Learned estimates of DFT results.

We ran ML-r2SCAN+rVV10 with HSE06 band edges on a hydrogen interstitial in Ba4Bi2O (space group #107) (defect formation energy minimized over growth conditions) (remark: further charges may be stable) and found that its defect formation energy at mid-gap is 0.81 eV. When a selenium-on-zinc antisite defect in ZnAlPSe (space group #31) (defect formation energy minimized over growth conditions) is calculated with ML-r2SCAN with HSE06 band edges (remark: further charges may be stable), the defect formation energy at mid-gap is 2.49 eV. We ran ML-r2SCAN with HSE06 band edges on Sc on Ba's site in Ba3Sc4S9 (space group R-3m) (in the growth that favours it most) (remark: further charges may be stable) and found that its defect formation energy at mid-gap is 0.62 eV. We ran ML-r2SCAN with HSE06 band edges on a gallium-on-sodium antisite defect in ordered NaGa0.5Al0.5O2 (space group #10) (defect formation energy minimized over growth conditions) (remark: further charges may be stable) and found that its defect formation energy at mid-gap is 1.36 eV. When oxygen incorporated on the selenium sublattice in MgSe (space group #225) (defect formation energy minimized over growth conditions) is calculated with ML-r2SCAN with HSE06 band edges (remark: further charges may be stable), the defect formation energy at mid-gap is 1.61 eV. When P vacancy in SrZnPF (space group P4/nmm) (in the growth that favours it most) is calculated with ML-r2SCAN with HSE06 band edges (remark: further charges may be stable), the defect formation energy at mid-gap is 1.12 eV. When interstitial H in Zn4Se3S (space group R3m) is calculated with an ML model of the study of a defect (r2SCAN, against HSE06's band edges) (remark: further charges may be stable), the formation energy of the defect with the Fermi level at mid-gap, under growth conditions that favour it is 2.02 eV. We ran ML-r2SCAN+rVV10 with HSE06 band edges on a bismuth-on-sulfur antisite defect in Bi2S3 (space group #14) (defect formation energy minimized over growth conditions) (remark: further charges may be stable) and found that its defect formation energy at mid-gap is 0.97 eV. When niobium incorporated on the tin sublattice in Ba3Sn2 (space group #96) (defect formation energy minimized over growth conditions) is calculated with ML-r2SCAN with HSE06 band edges (remark: further charges may be stable), the defect formation energy at mid-gap is 3.10 eV. We ran ML-r2SCAN with HSE06 band edges on interstitial oxygen in Ti3GeO8 (space group #121) (defect formation energy minimized over growth conditions) (remark: further charges may be stable) and found that its defect formation energy at mid-gap is 3.24 eV. We ran ML-r2SCAN with HSE06 band edges on magnesium incorporated on the lanthanum sublattice in LaAgSe2 (space group #19) (defect formation energy minimized over growth conditions) (remark: further charges may be stable) and found that its defect formation energy at mid-gap is 0.45 eV. When interstitial oxygen in Si2CO6 (space group #141) (defect formation energy minimized over growth conditions) is calculated with ML-r2SCAN with HSE06 band edges (remark: further charges may be stable), the defect formation energy at mid-gap is 2.66 eV. When Fe on Zn's site in Sr2ZnBiP (space group P21/m) (in the growth that favours it most) is calculated with ML-r2SCAN+rVV10 with HSE06 band edges (remark: further charges may be stable), the defect formation energy at mid-gap is 1.00 eV. We ran ML-r2SCAN with HSE06 band edges on promethium incorporated on the copper sublattice in Cu2ZnGeS4 (space group #31) (defect formation energy minimized over growth conditions) (remark: further charges may be stable) and found that its defect formation energy at mid-gap is 3.35 eV. When fluorine incorporated on the selenium sublattice in AgMg2AlSe4 (space group #121) (defect formation energy minimized over growth conditions) is calculated with ML-r2SCAN+rVV10 with HSE06 band edges (remark: further charges may be stable), the defect formation energy at mid-gap is 1.99 eV. We ran ML-r2SCAN with HSE06 band edges on tin incorporated on the cesium sublattice in Cs2PbHf2O6 (space group #139) (defect formation energy minimized over growth conditions) (remark: further charges may be stable) and found that its defect formation energy at mid-gap is 2.02 eV. When a vacancy on the iron sublattice in FeAlO2 (space group #194) (defect formation energy minimized over growth conditions) is calculated with ML-r2SCAN with HSE06 band edges (remark: further charges may be stable), the defect formation energy at mid-gap is 0.22 eV. We ran ML-r2SCAN+rVV10 with HSE06 band edges on aluminum incorporated on the zinc sublattice in La2MgZnTe5 (space group #36) (defect formation energy minimized over growth conditions) (remark: further charges may be stable) and found that its defect formation energy at mid-gap is -0.10 eV. When Si on P's site in Ba3SnP3 (space group P21/c) (in the growth that favours it most) is calculated with ML-r2SCAN+rVV10 with HSE06 band edges (remark: further charges may be stable), the defect formation energy at mid-gap is 1.84 eV. We ran ML-r2SCAN with HSE06 band edges on interstitial Ca in Ca3CdO4 (space group Pmn21) (in the growth that favours it most) (remark: further charges may be stable) and found that its defect formation energy at mid-gap is 1.75 eV. When a lithium interstitial in ZnIn2SnAs4 (space group #121) is calculated with an ML model of the study of a defect (r2SCAN+rVV10, against HSE06's band edges) (remark: further charges may be stable), the formation energy of the defect with the Fermi level at mid-gap, under growth conditions that favour it is 0.12 eV. We ran an ML model of the study of a defect (r2SCAN, against HSE06's band edges, with one trapped carrier's self-interaction removed) on lithium incorporated on the zinc sublattice in CsLaZnTe3 (space group #63) (remark: further charges may be stable) and found that its formation energy of the defect with the Fermi level at mid-gap, under growth conditions that favour it is -0.21 eV. When hafnium incorporated on the strontium sublattice in ordered Ba0.5Sr0.5CO3 (space group #167) (defect formation energy minimized over growth conditions) is calculated with ML-r2SCAN with HSE06 band edges (remark: further charges may be stable), the defect formation energy at mid-gap is 2.04 eV. When Al on Zn's site in ZnSnSbAs (space group Cc) (in the growth that favours it most) is calculated with ML-r2SCAN+rVV10 with HSE06 band edges (remark: further charges may be stable), the defect formation energy at mid-gap is 0.49 eV.